Properties predicted by machine learning for known or invented materials (not calculations):

formula & space group & functional & estimated bandgap energy [eV] \\
\hline
trigonal Mn2SnSe6 & P-3m1 & ML-HSE06 & 0.00 \\
Rb2ThW3O12 & P1 & ML-HSE06 & 4.15 \\
monoclinic InI2Cl & C2/m & ML-HSE06 & 2.91 \\
trigonal V3Te2S4 & P3m1 & ML-HSE06 & 0.00 \\
tetragonal LaTiIr2Si & I-4m2 & ML-HSE06 & 0.00 \\
tetragonal Cs4Rb2MgV2PoO8 & I-4 & an ML model of an optimally tuned hybrid with spin-orbit coupling & 3.71 \\
monoclinic Sn5S6 & C2/m & ML-HSE06+D3 & 0.00 \\
CsGeWO4(AsO4) & P3 & ML-DD-r²SCANH with spin-orbit coupling & 6.84 \\
monoclinic HfAs2Pt3S10 & Pm & ML-HSE06 & 1.36 \\
tetragonal EuPt2GaGe & P4/nmm & ML-HSE06 & 0.00 \\
Ba2Fe2SiO7 & P21 & ML-HSE06 & 4.20 \\
monoclinic Mg4Fe3Bi3O16 & C2/m & ML-HSE06 & 1.94 \\